Estimates, from a fitted model

Each compound, then its ML-estimated CTE [10⁻⁶ K⁻¹]
Tm3Fe2Si4B6, 8.7
LuMg4B3O10, 7.3
Yb0.75Zr0.25Sn3, 17.2
Zr3GeC2, 7.5
Fe2O0.0455N0.8645, 19.8
MnSiH3, 16.4
Gd4Cu8Si3O20, 8.3
Ti0.9Nb0.1 (Cmcm, #63), 10.0
CePdBa5, 20.5
Cd2FeH6, 23.3
Sr5Zn4O9, 12.7
beryllium arsenide (Be3As2), 11.1
CaPtO2, 10.4
Lu2Pd2O7, 7.9
Hg0.4Cd0.6S, 3.2
KTiO5Cl, 27.8